Neural-network predictions for possibly hypothetical materials (not calculations).

[ML-r²SCAN+U] SrV3CrS2O12F3 (P-1) (remark: without LO-TO splitting): highest optical phonon frequency at Γ = 1156 1/cm
[ML-r²SCAN+rVV10 with HSE06 band edges] ordered Cd₀.₅Zn₀.₅Se (P4̄m2), substitutional N impurity at the Se site (N(Se)), in the growth limit that most favours this defect (remark: further charges may be stable): formation energy with the Fermi level at midgap = 2.44 eV
[ML-r²SCAN+rVV10] Lu₂MgSe₄ (Fd3̄m): isotope-pure κ_ph at T = 300 K, averaged over directions (BTE, r2SCAN) = 5.8 W m-1 K-1
[ML-r²SCAN+rVV10 with HSE06 band edges] MgCl₂ (0001)/PbBi₂S₄ (001) heterojunction: VBO (film − the substrate) = -3.01 eV
[ML-r²SCAN+rVV10] (101̄1)-oriented TlTmS₂ surface (R3̄m), from the bulk band edges (remark: 4f levels left out): valence band maximum below the vacuum level = 4.77 eV
[ML-r²SCAN+rVV10] HfFe₁₁WO₁₆ (Cm): shear modulus = 48.9 GPa
[ML-DFT-r2SCAN] ScHf3N4 (Cmmm): shear modulus = 182 GPa
[ML-DFT-r2SCAN] Ag2ScAlO4 (Pc): formation enthalpy = -2.23 eV per atom
[ML-DFT-r2SCAN] Sr₈Li₃Ca₃Eu₈H₁₆ (I4₁/a): shear modulus = 17.7 GPa
[ML-r²SCAN+rVV10] Al-terminated Ti₃AlC₂ (0001) with a Pb (001) overlayer (remark: this method failed a lab check): reversible work per unit area to separate the interface into two free surfaces = 1.21 J/m^2
[ML-r²SCAN+rVV10] amorphous Y64Mg20Bi16 oxide (remark: a learned potential made the glass): volumetric mass density = 5.58 g/cc
[ML-DFT-r2SCAN] ScZnIn2Ir2Pt2 (P-6m2): formation enthalpy = -0.58 eV per atom